| formula | symmetry | theory | result |
|---|---|---|---|
| Ba₃S₂Te | P3̄m1, no. 164 | ML-HSE | optical birefringence 0.01 |
| Al₃IrTi₂ | R3̄m, no. 166 | ML-r²SCAN | Fermi-level density of states 0.6 per eV per atom |